1. AgCa3O15SiTe4 (P-4, tetragonal): ML-r2SCAN and HSE06 ε(0) 16.5
2. Mg2Ge (magnesium germanide) (Fm-3m, cubic), Ir dopant on a Ge site: ML-DD-RSH-CAM (remark: further charges may be stable) acceptor ionization energy (0/1-) 0.53 eV
3. amorphous SiO2–B2O3–BaO (65.9 mol% SiO2, 13.6 mol% B2O3, 20.5 mol% BaO): ML-r2SCAN (remark: a learned potential made the glass) DC dielectric constant 6.08
4. Er2FePd3 (P63/mmc, hexagonal): ML-r2SCAN rigidity modulus 46.0 GPa
5. Sr(111) in contact with rhombohedral oxyfluoride-type YOF(0001): ML-r2SCAN+rVV10 with HSE06 band edges n-type barrier height 1.07 eV
6. Cl6HfTe8 (P-1, triclinic), F dopant on a Cl site: an ML model of the study of a defect (r2SCAN+rVV10, against HSE06's band edges, with one trapped carrier's self-interaction removed) (remark: further charges may be stable) defect formation energy for a midgap Fermi level, minimized over the allowed atomic chemical potentials 0.54 eV
7. Ba3Zn4Sn2 (C2/m): ML-r2SCAN formation energy -0.47 eV per atom
8. Be3CsI6SbSn (C2, monoclinic): ML-r2SCAN+rVV10 r2SCAN-BTE orientationally averaged lattice thermal conductivity at 300 K in the isotopically pure limit 0.37 W/(m·K)
9. amorphous Bi7Y6Si37S50 (at.%): ML-r2SCAN (remark: a learned potential made the glass) DC dielectric constant 9.1
10. OSZr2 (0001) surface (R-3m, rhombohedral): ML-r2SCAN work function φ 4.32 eV
11. Au2NiO4Zr (C2/m, monoclinic), at 300 K: ML-r2SCAN+U kL (no isotope scattering) 9.2 W/(m·K)
12. junction between Ca0.5Pb0.5Zr0.5Ge0.5O3 and LaAlxSc1−xO3 (x = 0.5) on BaSnO3(001): an ML model of a dielectric-dependent hybrid+SOC (remark: this method failed a lab check) conduction band step from Ca0.5Pb0.5Zr0.5Ge0.5O3 to LaAl0.5Sc0.5O3 0.80 eV
13. amorphous In16As42Te42 (at.%): ML-r2SCAN+rVV10 (remark: a learned potential made the glass) material density 5.47 g/cm3
14. Ti (titanium) (P63/mmc, hexagonal), dilute O dopant: ML-r2SCAN ΔH_sol (elemental solute reference) -3.88 eV
15. BaO6Pa2 (Pnma, orthorhombic), at 300 K: ML-r2SCAN kL (no isotope scattering) 3.07 W/(m·K)
16. GaGeSe3 (Pbam, orthorhombic): ML-r2SCAN and r2SCAN+rVV10 electronic dielectric constant 7.18